Surrogate-model predictions

compound; method; remark; work of separation per unit area [J/m²]
Pmc21 AlInN2 (010) [wurtzite (10-10)] with a Pnma IrGe (011) overlayer; ML-r2SCAN+rVV10; this method failed a lab check: work of separation; 2.3
Fm-3m Pt (100) with a P42/mnm IrO2 (110) overlayer; ML-r2SCAN+rVV10; -; 2.4